| Compound | Symmetry | System | Theory | Remark | Result |
|---|---|---|---|---|---|
| triclinic Al2MoO6 | P-1, triclinic | - | ML-r2SCANh | - | static k value 10.3 |
| orthorhombic K2AcF5 | Cmcm, orthorhombic | - | ML-PBE0 | - | estimated band gap 8.62 eV |
| amorphous W–Sb–Se–S (8 at.% W, 38 at.% Sb, 8 at.% Se and 46 at.% S) | - | - | ML-r2SCAN+rVV10 | a learned potential made the glass | E 22.5 GPa |
| triclinic In2V2O7 | P-1, triclinic | (010) slab, from the bulk band edges | ML-DFT-HSE06 | - | ionisation energy 5.99 eV |
| rhombohedral LiGaO2 | R-3m, rhombohedral | (10-14) slab | ML-DFT-r2SCAN | - | ionisation energy 6.14 eV |
| Pm-3m RbCaF3(100) on P63/mmc MoTe2(0001), fit 2 | - | - | ML-r2SCAN+rVV10 | this method failed a lab check | W_sep 0.29 J/m2 |
| amorphous Ta–Ge–Se (33 at.% Ta, 31 at.% Ge and 36 at.% Se) | - | - | ML-r2SCAN with HSE06's shift | a learned potential made the glass; this method failed a lab check | estimated optical band gap (Tauc) 1.86 eV |
| Ni–Nb–Hf glass (73 at.% Ni, 14 at.% Nb and 13 at.% Hf) | - | - | ML-DFT-r2SCAN | a learned potential made the glass | mass density 10.25 g/cm³ |
| tetragonal Am2MnZnAs2O2 | P-4m2, tetragonal | - | ML-DFT-r2SCAN | without LO-TO splitting | highest phonon wavenumber at q = 0 (without LO–TO splitting) 413 1/cm |
| monoclinic Ag4CuTe3Se8 | C2/m, monoclinic | (20-5) slab | ML-RPBE | - | RPBE adsorption energy of S 0.48 eV |
| tetragonal HfNb3S8 | P-4m2, tetragonal | - | ML-DFT-r2SCAN | - | shear modulus G 23.2 GPa |
| orthorhombic Sr2Bi2O7 | Imma, orthorhombic | - | ML-DFT-r2SCAN | - | conduction-band effective mass 0.32 m0 |